Estimates from a network trained on simulations for real and hypothetical materials (not first-principles results).

When Tm₁₁Te₁₅ (C2/m) is calculated with ML-DFT (r2SCAN), the formation energy per atom is -1.6 eV per atom.
We ran ML-r2SCAN+rVV10 with HSE06 band edges on monolayer SnS contacted by Rh(111) (remark: this method failed a lab check) and found that its Schottky barrier height for electrons is 0.8 eV.
When Tc₂Mn₄O₃C₃ (C2/c) is calculated with ML-DFT (r2SCAN), the plasma frequency ωp is 1.5 eV.
When Pd(111)/SrS(100) is calculated with ML-r2SCAN+rVV10 with HSE06 band edges (remark: this method failed a lab check), the Schottky barrier height for electrons is 1.3 eV.
When a (100) slab of ordered MgHfAs₀.₅P₁.₅ (C2) is calculated with ML-DFT (r2SCAN), the surface energy is 0.8 J m-2.
We ran ML-DFT (r2SCAN) on Nb2W3C2 (C2/m) and found that its formation energy per atom is -0.3 eV per atom.
We ran an ML model of a learned potential on amorphous Ge51As16S33 and found that its density is 4.0 g cm⁻³.
We ran ML-r2SCAN with HSE06 band edges on the Zr₂Ag–6H-SiC(000-1) interface (remark: this method failed a lab check) and found that its Schottky barrier height for electrons is 1.1 eV.